At the ML-DD-RSH-CAM with spin-orbit coupling level, LiUO3Cl in Imma shows a predicted VBM–CBM gap of 5.36 eV.